A machine-learned model estimated all of the following values to approximate the stated functional; they are not calculations or measurements. Some random noise has been added.

ML-r2SCAN puts the relaxed interfacial work of separation for an overlayer of TiAl(101) on CrB-type TaB(111) with 4.3 atoms/nm² of S at the buried interface (remark: not checked against measurements) at 1.7 J/m2.
At the ML-HSE06 level, the neutral-pair binding energy for the O-on-Si substitution and the Ag_i defect in adjacent positions in the SiGe lattice is 1.6 eV.
Note that the ML-HSE06 pair binding energy for the P_Cu substitutional defect and the Al interstitial on neighbouring sites in cuprite Cu2O (remark: all defects neutral) is 2.5 eV.
System: a single Ag interstitial at the plane of contact between Pt2Ga3 and Ge(001) (remark: an idealized interface); functional: ML-r2SCAN; segregation energy: -1.83 eV.
